Surrogate-model predictions

Within ML-estimated HSE06, the W(Hf)-V(Hf) associate in ferroelectric orthorhombic hafnium oxide (remark: shallow levels aren't counted) is found to have a (-4/-5) defect level above the top of the valence band of 5.43 eV. Within ML-HSE06, the Ga(O)-Cl(i) associate in theta-alumina (remark: shallow levels aren't counted) is found to have a (+1/0) defect level above the top of the valence band of 3.22 eV.